Machine-learning estimates for real and hypothetical materials (not simulated directly)

formula & symmetry & functional & result \\
\hline
CoPt$_{2}$ & Cmcm, no. 63 & ML-r2SCAN+rVV10 & Young's modulus E 243 GPa \\
CeCaSc$_{4}$Nb$_{6}$O$_{24}$ & P$\bar{1}$, no. 2 & ML-DFT (r2SCAN) & volume per atom 12 Å³ per atom \\